Estimates, from a fitted model

ML-estimated band gap [eV]:
ScTlS1.58O0.42 1.65
CsNO2 3.51
GaCd2SbCl4 2.77
Cu1.75Ag0.25ZnSnS4 1.49
Sr6Gd4Fe14O33 1.93
BaGa2GeO6 4.59
NaTaO4 3.84
Y0.6Er0.4PO4 8.15